Neural-network predictions for known or invented materials (not first-principles results).

amorphous Al–Zr–O (35.3 at.% Al, 3.9 at.% Zr and 60.8 at.% O) by ML-r2SCAN+rVV10 (remark: a learned potential made the glass) => mass density (ρ) 3.47 g/cm3
Fe(110) on Ta-ended Ta2N(0001) (ε-Fe2N structure) by ML-r2SCAN+rVV10 (remark: this method failed a lab check) => ideal work of separation 5.54 J/m2
Tl₄LiBrO₆ in #12 by ML-DFT-r2SCAN => effective mass of electrons 0.235 m₀
amorphous Se₀.₃₉Ga₀.₃₄Sb₀.₂₇ by ML-DFT-HSE06 (remark: a learned potential made the glass) => predicted band gap excluding tail states 1.81 eV
Ca₄Al₆InBi₄Sb in #107 by ML-r2SCAN+rVV10 => bulk modulus 44.9 GPa
(310)-oriented Zn₂MgSe₂S surface in #36 by ML-DFT-r2SCAN => surface energy γ 0.45 J/m2
LiSb(PO4)2 in C2/m, (001) surface by ML-DFT-r2SCAN => valence band maximum below the vacuum level 7.48 eV
largely disordered La₃Ir on an a-ZrO₂ substrate by ML-DFT-r2SCAN (remark: a learned potential made the glass; this method failed a lab check) => EWF 3.53 eV
SiO₂/HfO₂ (amorphous, oxide dipole layer with Ta/Nd = 75/25) by ML-DFT-r2SCAN (remark: a learned potential made the glass; this method failed a lab check; the HfO2 is largely crystalline) => Vth change -0.223 V
(112)-oriented CaAuAl₂ surface in #63 by an ML model of the study of adsorption in HSE06 (starting from r2SCAN's structures) => CO adsorption energy (HSE06) -0.86 eV
TmZn2B2 in Fddd by ML-DFT-PBEsol => bulk resistivity at room temperature 18.4 micro-ohm cm
amorphous Ni₀.₄₃B₀.₃₁Zr₀.₂₆ by ML-DFT-r2SCAN (remark: a learned potential made the glass) => formation energy E_f -0.40 eV atom⁻¹